Calculated results with some random noise added

Oxygen-vacancy-assisted migration of oxygen-site sulfur in monoclinic hafnia (charge state +2) was studied in approximate DFT (r2SCAN), where its migration barrier within the (1 0 0) plane equals 2.75 eV.